Every entry in this file is a machine-learned estimate of what the listed functional would return, not a calculated or measured result. Some random noise has been added.

For interstitial Mn at the Si(111) face beneath a layer of IrGe (remark: an idealized interface), the estimated r2SCAN segregation energy is -1.1 eV.
Going by estimated r2SCAN, the segregation energy per atom (most stable interface position minus a position inside the semiconductor) for the Na_i defect at the Si(110) face beneath a layer of FeCo2Si (Heusler type) (remark: an idealized interface) should be about -1.5 eV.
If you need the minimum segregation energy (interface minus semiconductor interior, at the most favourable site) for a single Al atom replacing Ge in the interfacial region of Au/Ge(110) (remark: an idealized interface), estimated r2SCAN gives -1.0 eV.
For the segregation energy (negative when the best interface site is more stable than a site inside the semiconductor) for interstitial Al at the buried interface of YSb (rock salt)-covered Ge(001) (remark: an idealized interface), the estimated r2SCAN value is -2.2 eV.
We report the estimated r2SCAN interface segregation energy (referenced to the dopant inside the semiconductor, negative if the best interface site attracts it) for Ti at an interstitial site placed at the RhGa-on-SiGe(110) interface (remark: an idealized interface) as about -2.0 eV.
The estimated r2SCAN number for the interfacial dopant segregation energy of one Au atom in an interstitial position at the boundary between Si(110) and a film of HfGa3 (remark: an idealized interface) is -2.9 eV.
The short answer is that the estimated r2SCAN interfacial dopant segregation energy for Li (bcc) on Ge(110) with the Ga_Ge substitutional defect at the interface (remark: an idealized interface) is about -1.0 eV.
We report the estimated r2SCAN solute segregation energy (energy with the dopant at its preferred interface site less that with it in the semiconductor) for an interstitial W atom placed at the RuZn3-on-Si(001) interface (remark: an idealized interface) as -2.4 eV.
As for an interstitial Co atom at the interface of Si(110) with an overlayer of Mg (remark: an idealized interface), the solute segregation energy (energy with the dopant at its preferred interface site less that with it in the semiconductor) with estimated r2SCAN comes out at -1.3 eV.
Estimated r2SCAN predicts the interface segregation energy for Rh on Si(111) with one Mg atom in place of a host Si atom at the interface (remark: an idealized interface) to be about -2.82 eV.
The segregation energy per atom (most stable interface position minus a position inside the semiconductor) that estimated r2SCAN assigns to Zr at an interstitial site where CoSi (FeSi type) meets Ge(001) (remark: an idealized interface) is -3.0 eV.
According to estimated r2SCAN, the interfacial segregation energy for a single Ti interstitial at the boundary between SiGe(001) and a film of AuGa (remark: an idealized interface) equals -1.23 eV.
At the estimated r2SCAN level, the segregation energy (best interface site versus semiconductor bulk, negative values favour pile-up) for Au at an interstitial site where YPt2 meets Si(001) (remark: an idealized interface) is -2.62 eV.
Evaluating the interface segregation energy (referenced to the dopant inside the semiconductor, negative if the best interface site attracts it) for an interface between amorphous La2O3 and Ge(001) containing Se at a site normally held by Ge (remark: an idealized interface; a learned potential made the glass) with estimated r2SCAN gives -1.55 eV.
Q: What is the estimated r2SCAN bulk-to-interface segregation energy for the Se-on-Si substitution in the interfacial region of HfIr3/Si(001) (remark: an idealized interface)? A: -1.8 eV.
